Ti3Co2Au3 in P-62m
functional: ML-DFT-r2SCAN
reflectance at a wavelength of 550 nm: 54.7 %

Sr2Ru2Ge2Mn in C2/m, (100) surface
functional: ML-DFT-r2SCAN
directionally averaged tensile surface stress: 0.83 N/m

Ti3InN(100)/Ta(100)
functional: ML-r²SCAN+rVV10
work function difference (Ti3InN minus Ta): -0.22 eV

RbZr2(PO4)3 in R-3c, interstitial P, in the growth that favours it most
functional: ML-r²SCAN with HSE06 band edges
remark: further charges may be stable
defect formation energy at the valence band maximum (q = +2): -1.38 eV

MgPdSn4 in I4/mcm
functional: ML-DFT-r2SCAN
C44: 11.6 GPa

Ga2AlAsSe3 in Cm
functional: ML-r²SCAN+rVV10
B: 47 GPa

K2EuBr4 in Pbam, orthorhombic
functional: ML-r²SCAN+rVV10
magnetization: 0.327 T

AlB2-type ThAl2
functional: ML-DFT-r2SCAN
C33: 138 GPa